Estimates for ideal, clean interfaces

compound, method, remark, work of separation [J/m2]
Pm-3m RuAl(110)/I-4 Ni3P(110) interface, ML-r2SCAN+rVV10, -, 3.55
Pm-3m SrMg(100)/P4/mmm NbRu(110) interface, ML-r2SCAN+rVV10, -, 2.66
Cmc2_1 Ag2GeS3(100)/Fd-3m Ge(110) interface, ML-r2SCAN+rVV10, -, 0.73
R-3m MoB2(10-14)/I4_1/amd Sn(110) interface, ML-r2SCAN+rVV10, -, 2
I4/mcm Nb5Si3(100)/P4/nmm TaMoN(001) interface, ML-r2SCAN+rVV10, -, 2.44
Re(0001)–aluminium diboride-type YB2(10−11) interface, ML-r2SCAN+rVV10, "this method has passed no lab check, and failed one on pairs that react", 3.91
Fd-3m ZrW2(110)/C2/c Ta2O5(100) interface, ML-r2SCAN+rVV10, this method failed a lab check: work of separation, 2.65
NiAl(110)–ζ-Fe2N-type Mo2C(101) interface, ML-r2SCAN+rVV10, "this method has passed no lab check, and failed one on pairs that react", 3.21
P63/mmc Mg(10-10) on C2/m Nb6C5(11-1), ML-r2SCAN+rVV10, -, 2.99
Fd-3m ZnCr2O4(100)/F-43m GaSb(100) interface, ML-r2SCAN+rVV10, -, 1.59
I4/m Nb21S8(110)/R-3m B13C2(01-12) interface, ML-r2SCAN+rVV10, -, 4.92
P6_3/mmc NbSe2(0001)/P6_3/mmc MoSe2(0001) interface, ML-r2SCAN+rVV10, this method failed a lab check: work of separation, 0.41
Cmcm YGe(001) on Pm-3m LaMg(100), ML-r2SCAN+rVV10, -, 1.74
R-3 Mo3Te4(10-11)/Pca2_1 ZrO2(100) interface, ML-r2SCAN+rVV10, this method failed a lab check: work of separation, 0.71
Pm-3m Cu3Au(111) on R-3 CaSnO3(0001), ML-r2SCAN+rVV10, this method failed a lab check: work of separation, 0.75
R-3 Mo3Te4(10-11)/P4_2/mnm IrO2(110) interface, ML-r2SCAN+rVV10, -, 1.11
Cmcm Zr3AlN(001)/Im-3m Na(111) interface, ML-r2SCAN+rVV10, -, 1.13
Fm-3m Pd(100) on F-43m ZnSe(100), ML-r2SCAN+rVV10, this method failed a lab check: work of separation, 2.18
Hf(0001)–wurtzite-type AlN(11−20) interface, ML-r2SCAN+rVV10, this method failed its lab check, 2.72
Pm-3n V3Ge(100)/F-43m InSb(100) interface, ML-r2SCAN+rVV10, this method failed a lab check: work of separation, 2.6
Al3Sc(111) on BeAl2O4(101) (olivine structure), ML-r2SCAN+rVV10, this method failed a lab check: a work of adhesion's change between two substrates, 1.43
Pm-3n V3Si(110)/Fd-3m MgCu2(100) interface, ML-r2SCAN+rVV10, -, 3.66
P-31m Ta2N(10-10) on Pnma LaFeO3(110), ML-r2SCAN+rVV10, this method failed a lab check: work of separation, 2.6
I-4 Zr3Te(100)/Pm-3m TiRu(100) interface, ML-r2SCAN+rVV10, -, 4.14
Fm-3m Pd(100)/P2_12_12 Pd7Se4(010) interface, ML-r2SCAN+rVV10, -, 2.57
Fm-3m TaC(100) on I-43d Y2C3(100), ML-r2SCAN+rVV10, -, 1.77
R-3c Zr3O(0001)/P6/mmm YGa2(0001) interface, ML-r2SCAN+rVV10, -, 3.34
Fm-3m KH(100) on P3121 Te(10-10), ML-r2SCAN+rVV10, -, 0.29
Cmcm CaTi2O4(021)/P4_2/mnm IrO2(100) interface, ML-r2SCAN+rVV10, -, 4.71
Pm-3n Nb3Sn(100)/Cmcm InPO4(112) interface, ML-r2SCAN+rVV10, this method failed a lab check: work of separation, 2.13
R-3m Ti8C5(01-15)/P6/mmm BaAg5(0001) interface, ML-r2SCAN+rVV10, -, 2.25
Fm-3m Pd(110)/R-3m RbHoS2(0001) interface, ML-r2SCAN+rVV10, this method failed a lab check: work of separation, 0.52